Learned estimates of DFT results for known or invented materials (not simulated directly):

HfTiO4 (hafnium titanate) (space group P-1), F replacing O / ML-r2SCAN with HSE06 band edges (remark: further charges may be stable) / (0/+1) level relative to the valence band maximum 3.90 eV